Surrogate-model predictions

estimated HSE06 gives Be on Si's site next to Ti on C's site in 4H-SiC [P63mc] an E_bind (neutral defects, positive = bound) of 3.47 eV.